{"formula": "Pt/O-terminated diamond(111) metal-semiconductor junction", "xc": "ML-DFT-r2SCAN", "interfacial energy per unit area (γ_int) [J m⁻²]": -0.22}
{"formula": "Mo2C/InAlP2(001) metal-semiconductor junction", "xc": "ML-DFT-r2SCAN", "interfacial energy per unit area (γ_int) [J m⁻²]": 1.27}
{"formula": "Ta2Ni/Si(110) metal-semiconductor junction, with interfacial As", "xc": "ML-DFT-r2SCAN", "interfacial energy per unit area (γ_int) [J m⁻²]": 0.31}
{"formula": "IrGe/GaSb(110) metal-semiconductor junction", "xc": "ML-DFT-r2SCAN", "interfacial energy per unit area (γ_int) [J m⁻²]": 0.64}
{"formula": "HfGa3/InAs(001) metal-semiconductor junction", "xc": "ML-DFT-r2SCAN", "interfacial energy per unit area (γ_int) [J m⁻²]": 0.77}
{"formula": "Pt3In/AlGaN2(000-1) metal-semiconductor junction", "xc": "ML-DFT-r2SCAN", "interfacial energy per unit area (γ_int) [J m⁻²]": 1.40}
{"formula": "Mo3Si/β-Ga2O3(100) metal-semiconductor junction", "xc": "ML-DFT-r2SCAN", "interfacial energy per unit area (γ_int) [J m⁻²]": 1.31}
{"formula": "YRh2/Si(111) metal-semiconductor junction, with interfacial N", "xc": "ML-DFT-r2SCAN", "interfacial energy per unit area (γ_int) [J m⁻²]": -1.16}
{"formula": "WGe2 on β-Ga2O3(010)", "xc": "ML-DFT-r2SCAN", "interfacial energy per unit area (γ_int) [J m⁻²]": 1.80}
{"formula": "ZrVSi/AlGaN2(000-1) metal-semiconductor junction", "xc": "ML-DFT-r2SCAN", "interfacial energy per unit area (γ_int) [J m⁻²]": 0.38}
{"formula": "Nb/β-Ga2O3(001) metal-semiconductor junction", "xc": "ML-DFT-r2SCAN", "interfacial energy per unit area (γ_int) [J m⁻²]": -1.23}
{"formula": "NbN/Si(001) metal-semiconductor junction, with interfacial Sn", "xc": "ML-DFT-r2SCAN", "interfacial energy per unit area (γ_int) [J m⁻²]": 0.67}
{"formula": "NiP3/InP(001) metal-semiconductor junction", "xc": "ML-DFT-r2SCAN", "interfacial energy per unit area (γ_int) [J m⁻²]": 0.88}
{"formula": "RhSn2 on BP(001)", "xc": "ML-DFT-r2SCAN", "interfacial energy per unit area (γ_int) [J m⁻²]": 1.07}
{"formula": "NbCrN/AlGaAs2(001) metal-semiconductor junction", "xc": "ML-DFT-r2SCAN", "interfacial energy per unit area (γ_int) [J m⁻²]": 0.41}
{"formula": "V2C/Si(111) metal-semiconductor junction", "xc": "ML-DFT-r2SCAN", "interfacial energy per unit area (γ_int) [J m⁻²]": 1.33}